Estimates from a network trained on simulations for known or invented materials (not first-principles results).

an ML model of a dielectric-dependent hybrid+SOC run on BaHf0.75Ti0.25O3/YScO3 on YScO3(001) (remark: this method failed a lab check) finished: Ev(first layer) - Ev(second layer) = -0.23 eV
an ML model of a dielectric-dependent hybrid+SOC run on Ba0.5Sr0.5Ti0.5Ge0.5O3/Sr0.5Pb0.5ZrO3 heterojunction on BaTiO3(001) (remark: this method failed a lab check) finished: Ev(first layer) - Ev(second layer) = -0.77 eV
an ML model of a dielectric-dependent hybrid+SOC run on β-Ga2O3/β-(Al0.75Ga0.25)2O3 heterojunction on β-Al1.5Ga0.5O3(−201) (remark: this method failed a lab check) finished: Ev(first layer) - Ev(second layer) = 0.42 eV
an ML model of a dielectric-dependent hybrid+SOC run on SrZr0.25Ti0.75O3/BaSn0.5Ti0.5O3 on SrSnO3(001) (remark: this method failed a lab check) finished: Ev(first layer) - Ev(second layer) = 0.32 eV
an ML model of a dielectric-dependent hybrid+SOC run on β-Ga2O3/β-(Al0.75Ga0.25)2O3 heterojunction on β-In0.25Ga1.75O3(010) (remark: this method failed a lab check) finished: Ev(first layer) - Ev(second layer) = 0.15 eV
an ML model of a dielectric-dependent hybrid+SOC run on LaAl0.75Sc0.25O3/SrGeO3 heterojunction on LaAlO3(001) (remark: this method failed a lab check) finished: Ev(first layer) - Ev(second layer) = 0.14 eV
an ML model of a dielectric-dependent hybrid+SOC run on KTaO3/SrSnO3 heterojunction on SrSn0.75Ti0.25O3(001) (remark: this method failed a lab check) finished: Ev(first layer) - Ev(second layer) = 0.50 eV
an ML model of a dielectric-dependent hybrid+SOC run on NaTaO3/Ba0.5Sr0.5TiO3 heterojunction on Sr0.5Pb0.5TiO3(001) (remark: this method failed a lab check) finished: Ev(first layer) - Ev(second layer) = -0.57 eV
an ML model of a dielectric-dependent hybrid+SOC run on β-Al1.25In0.25Ga0.5O3/β-(Al0.375Ga0.625)2O3 heterojunction on β-Al1.25In0.25Ga0.5O3(001) (remark: this method failed a lab check) finished: Ev(first layer) - Ev(second layer) = -0.14 eV
an ML model of a dielectric-dependent hybrid+SOC run on PbZr0.25Ti0.75O3/KNbO3 heterojunction on BaTiO3(001) (remark: this method failed a lab check) finished: Ev(first layer) - Ev(second layer) = 0.84 eV
an ML model of a dielectric-dependent hybrid+SOC run on β-AlGaO3/β-(Al0.75In0.25)2O3 heterojunction on β-In0.25Ga1.75O3(010) (remark: this method failed a lab check) finished: Ev(first layer) - Ev(second layer) = 0.26 eV
an ML model of a dielectric-dependent hybrid+SOC run on K0.5Ag0.5SbO3/AgTa0.75Nb0.25O3 heterojunction on Sr0.5Ca0.5ZrO3(001) (remark: this method failed a lab check) finished: Ev(first layer) - Ev(second layer) = -0.14 eV
an ML model of a dielectric-dependent hybrid+SOC run on β-Al0.25In0.5Ga1.25O3/β-(Al0.75In0.25)2O3 heterojunction on β-In0.25Ga1.75O3(−201) (remark: this method failed a lab check) finished: Ev(first layer) - Ev(second layer) = 0.43 eV
an ML model of a dielectric-dependent hybrid+SOC run on CaZr0.25Ti0.75O3/PbSnO3 heterojunction on KTaO3(001) (remark: this method failed a lab check) finished: Ev(first layer) - Ev(second layer) = -0.64 eV
an ML model of a dielectric-dependent hybrid+SOC run on β-(In0.25Ga0.75)2O3/β-AlIn0.25Ga0.75O3 heterojunction on β-Ga2O3(010) (remark: this method failed a lab check) finished: Ev(first layer) - Ev(second layer) = 0.11 eV
an ML model of a dielectric-dependent hybrid+SOC run on LaSc0.75Lu0.25O3/SrSnO3 heterojunction on KNbO3(001) (remark: this method failed a lab check) finished: Ev(first layer) - Ev(second layer) = 1.03 eV
an ML model of a dielectric-dependent hybrid+SOC run on LaAl0.25Y0.75O3/SrGeO3 on LaScO3(001) (remark: this method failed a lab check) finished: Ev(first layer) - Ev(second layer) = -0.20 eV
an ML model of a dielectric-dependent hybrid+SOC run on BaTiO3/Sr0.5Pb0.5HfO3 heterojunction on LaScO3(001) (remark: this method failed a lab check) finished: Ev(first layer) - Ev(second layer) = -0.48 eV
an ML model of a dielectric-dependent hybrid+SOC run on β-Al0.75In0.5Ga0.75O3/β-(Al0.625Ga0.375)2O3 heterojunction on β-AlGaO3(001) (remark: this method failed a lab check) finished: Ev(first layer) - Ev(second layer) = 0.45 eV
an ML model of a dielectric-dependent hybrid+SOC run on YGa0.25Sc0.75O3/LaAl0.75Lu0.25O3 heterojunction on BaTiO3(001) (remark: this method failed a lab check) finished: Ev(first layer) - Ev(second layer) = -0.18 eV
an ML model of a dielectric-dependent hybrid+SOC run on β-(Al0.625Ga0.375)2O3/β-(Al0.375Ga0.625)2O3 heterojunction on β-Al0.5In0.25Ga1.25O3(010) (remark: this method failed a lab check) finished: Ev(first layer) - Ev(second layer) = -0.10 eV
an ML model of a dielectric-dependent hybrid+SOC run on β-Al0.25In0.25Ga1.5O3/β-AlIn0.25Ga0.75O3 heterojunction on β-Ga2O3(−201) (remark: this method failed a lab check) finished: Ev(first layer) - Ev(second layer) = 0.18 eV
an ML model of a dielectric-dependent hybrid+SOC run on β-Ga2O3/β-Al0.25In0.5Ga1.25O3 heterojunction on β-Al0.5In0.5GaO3(001) (remark: this method failed a lab check) finished: Ev(first layer) - Ev(second layer) = -0.08 eV
an ML model of a dielectric-dependent hybrid+SOC run on Ca0.5Pb0.5Zr0.5Hf0.5O3/LaGa0.25Y0.75O3 on KTaO3(001) (remark: this method failed a lab check) finished: Ev(first layer) - Ev(second layer) = 1.01 eV